Properties predicted by machine learning for real and hypothetical materials (not calculations)

RuSrP2 (space group P4/nmm)
functional: ML-r²SCAN
ω_p,min: 0.69 eV